# Machine-learning estimates for materials that may not exist

formula & symmetry & case & theory & remark & result \\
\hline
KOScTe & R3m, #160 & - & ML-r²SCAN+rVV10 & - & hole mass 0.52 m_e \\
C$_{15}$H$_{18}$O$_{5}$ & P2$_{1}$, #4 & - & ML-r²SCAN+rVV10 & - & mean electron effective mass 9.2 m_e \\
B$_{4}$BaBi$_{2}$O$_{10}$ & P2$_{1}$/c, #14 & Sn$_{\mathrm{Bi}}$ & ML-DFT-HSE06 & further charges may be stable & transition level above valence band (0/-1) 2.29 eV \\
fcc Ag (100)/hexagonal AlN (0001)A interface & - & - & ML-r²SCAN+rVV10 & this method failed a lab check & work of separation 1.63 J/m² \\
AlBa$_{8}$GdO$_{24}$Sc$_{8}$Sr & R-3, #148 & - & ML-DFT-r2SCAN & - & static dielectric constant 26.1 \\
junction between Mg$_{0.5625}$Zn$_{0.4375}$Te and Ga$_{0.125}$In$_{0.875}$As, strained to GaAs (001) & - & - & ML-HSE06 + SOC & this method failed a lab check & electron barrier from the first layer into the second -1.01 eV \\
BeIn$_{2}$O$_{4}$ & Pnma, #62 & - & ML-HSEsol & - & predicted band gap 3.60 eV \\
SnSiBaO$_{x}$ glass (Sn:Si:Ba = 41:38:21) & - & - & ML-DFT-r2SCAN & a learned potential made the glass & static dielectric constant 10.1 \\
Mn13H9FeCl3N & P-1 & - & ML-DFT-HSE06 & - & predicted band gap 1.16 eV \\
Bi$_{2}$GeS$_{4}$ & Pnma, #62 & - & ML-r²SCAN and HSE06 & - & static dielectric constant 53.8 \\
olivine-type Ca$_{2}$GeO$_{4}$ (100)/β-TeO$_{3}$ (01-12) interface & - & - & ML-r²SCAN+rVV10 with HSE06 band edges & - & valence offset (film less substrate) 1.54 eV \\
ZrTi4Se8 & R-3m & - & ML-r²SCAN+rVV10 & - & formation energy -1.39 eV/atom \\
Bi$_{5}$Ge$_{2}$ & P-1, #2 & - & ML-r²SCAN+rVV10 & - & plasma frequency 3.46 eV \\
BYZrO$_{x}$ glass (B:Y:Zr = 62:31:7) & - & - & ML-DFT-r2SCAN & a learned potential made the glass & static dielectric constant 9.8 \\
C$_{15}$H$_{14}$N$_{2}$OS$_{2}$ & P-1, #2 & - & ML-DFT-HSE06 & - & electronic permittivity 3.17 \\
Bi$_{2}$Cs$_{4}$Ni & R-3m, #166 & - & ML-DFT-HSE06 & - & predicted band gap 0.97 eV \\
cubic MgAg (100)/cubic TiCoSb (110) interface & - & - & ML-r²SCAN+rVV10 & this method failed a lab check & work of separation 2.00 J/m² \\
Li2Cd2O3 & P21/c & - & ML-DFT-HSE06 & - & predicted band gap 2.01 eV \\
AuEr$_{4}$Se$_{3}$ & P2/c, #13 & - & ML-DFT-HSE06 & 4f levels left out & predicted band gap 0.00 eV \\
Co$_{4}$GaMn$_{2}$ & Pmmm, #47 & - & ML-DFT-r2SCAN & - & shear modulus 94 GPa \\
silicon tantalum oxide glass (Ta/(Si+Ta) = 0.24) & - & - & ML-DFT-HSE06 & a learned potential made the glass & predicted gap with tail states 5.42 eV \\
GeNa$_{2}$Te$_{3}$ & Imm2, #44 & (100) surface & ML-r²SCAN+rVV10 & - & work function 4.80 eV \\
Fe (110)/scheelite-type HfGeO$_{4}$ (001) & - & - & ML-r²SCAN+rVV10 & this method failed a lab check & work of separation 1.80 J/m² \\
Si–Sb–Te glass (18 at.% Si, 20 at.% Sb and 62 at.% Te) & - & - & ML-DFT-HSE06 & a learned potential made the glass & predicted gap without tail states 1.55 eV \\